Estimates, from a fitted model

For each compound: ML-estimated Debye temperature [kelvin]; ML-estimated modulus of compression [GPa]; ML-estimated thermal conductivity [W m⁻¹ K⁻¹]; ML-estimated volume per atom [Å^3]
Os3YbP: 270 236 11 15.40
SrCu2As1.4Sb0.6: 240 65 13 20.1
In2PPt8 [P4/mmm]: 230 208 17 15.57
Hf0.3Ti0.7AsTe: 320 86 1.8 20.7
Mg2NiRh5B2: 390 198 34 12.48
Cd3Si2O6 [P-31c]: 380 112 3.7 12.92
FeLaSi3: 440 107 17 17.17
Pb9Ni13: 220 102 14 16.42
FeIn5Y: 240 74 28 22.0
Zr2K2Sb2O: 200 47.2 1.5 26.0
Mg2K2CaGe2: 270 28.6 1.3 29.1
Cu0.94Ni0.06: 350 145 220 11.68
Y3CuSiTe7: 210 45.4 0.8 28.5
TaCu0.03Te0.12S1.88: 240 61 3.7 19.90
Ag3Mn4LaO12: 430 172 2.7 10.87
LaSi4Ge9: 340 81 14 21.0